Estimates for ideal, clean interfaces

crystal	method	remark	interfacial work of separation [J/m2]
ZrW2(110)/ZrB2(0001) interface	surrogate r2SCAN+rVV10	-	6.2
LaRh2(110)/Ti(0001) interface	surrogate r2SCAN+rVV10	-	4.5
Ir(111)/NbC(110) interface	surrogate r2SCAN+rVV10	this method has passed no lab check, and failed one on pairs that react	4.9
SnSe(100) (Pnma)/TiO2(101) (P42/mnm) interface	surrogate r2SCAN+rVV10	-	0.4
Hf2Te(100)/TiB(001) interface	surrogate r2SCAN+rVV10	-	2.4
PtSn2(111)/Bi(01-12) interface	surrogate r2SCAN+rVV10	-	0.8
Pd(100)/triclinic HfZrO4(101) [baddeleyite (-101)] interface	surrogate r2SCAN+rVV10	this method failed a lab check: work of separation	1.4
ThSe(100)/CsAuCl3(112) interface	surrogate r2SCAN+rVV10	this method failed a lab check: work of separation	1.6
Ti3InN(111)/PbSb2O6(11-20) interface	surrogate r2SCAN+rVV10	this method failed a lab check: work of separation	4.7
β-W(110)/RuO2(100) interface	surrogate r2SCAN+rVV10	-	4.6
LuS(100)/c-BN(111)B interface	surrogate r2SCAN+rVV10	this method failed a lab check: work of separation	2.5
R-3m Ba2PCl(10-14) on Pm-3m Na3OCl(110)	surrogate r2SCAN+rVV10	-	0.6
trigonal Si3N4(10-10)/YScO3(001) interface	surrogate r2SCAN+rVV10	-	3.5
BaZrN2(001)/BiS2(10-1) interface	surrogate r2SCAN+rVV10	-	1.2
V3B4(001)/TiO2(100) (P42/mnm) interface	surrogate r2SCAN+rVV10	this method failed a lab check: work of separation	2.4
Pd2Ge(10-10)/VRh3(100) interface	surrogate r2SCAN+rVV10	-	4.2
hexagonal Co(10-10)/TiTc(100) interface	surrogate r2SCAN+rVV10	-	4.2
In(110)/Ba3GeO(010) interface	surrogate r2SCAN+rVV10	this method failed a lab check: work of separation	1
Zr2Si(001)/WC(10-10) interface	surrogate r2SCAN+rVV10	-	5.1
Mg(0001)/MgO(110) interface	surrogate r2SCAN+rVV10	this method failed a lab check: a work of adhesion's change between two substrates	1.5
NbSi2(10-10)/AgSbF6(110) interface	surrogate r2SCAN+rVV10	this method failed a lab check: work of separation	2.9
P63/mmc MnSb(10-10) on Fm-3m TiC(100)	surrogate r2SCAN+rVV10	-	1.5
NbC(100)/Ir4Si5(001) interface	surrogate r2SCAN+rVV10	-	2.5
Ti(10-10)/Pd2Si(0001) interface	surrogate r2SCAN+rVV10	-	4.1